ML-DFT (r2SCAN) predicts that a HfMo/Al2O3 stack, with 7 interfacial O atoms per nm² (remark: a learned potential made the glass; this method failed a lab check) has an EWF of 3.87 eV.
ML-DFT (r2SCAN) gives a crystalline V3TiN4/HfO2 stack, with 7 interfacial O atoms per nm² (remark: a learned potential made the glass; this method failed a lab check) an EWF of 5.44 eV.